Machine-learning estimates for materials that may not exist

When F at the S position in hafnium disulphide in P-3m1, No. 164 is calculated with ML-r²SCAN+rVV10 with HSE06 band edges (remark: further charges may be stable), the transition level above valence band (+1/0) is 1.83 eV.